Estimates for ideal, clean interfaces

crystal & theory & remark & result \\
\hline
hexagonal LaCu₂(101̄0)/cubic gallium arsenide (110) & ML-estimated r2SCAN+rVV10 & this method failed a lab check: work of separation & interface separation energy 1.9 J/m² \\
P63/mmc AuSn(0001) on R-3m Bi2Se3(0001) & ML-estimated r2SCAN+rVV10 & this method failed a lab check: work of separation & interface separation energy 0.6 J/m² \\
hexagonal magnesium(0001)/B2 LiTl(110) & ML-estimated r2SCAN+rVV10 & - & interface separation energy 1.2 J/m² \\
NiAl(110) on Li2SiO3(100) (lithium metasilicate structure) & ML-estimated r2SCAN+rVV10 & this method failed a lab check: a work of adhesion's change between two substrates & work of interfacial separation per unit area 0.5 J/m² \\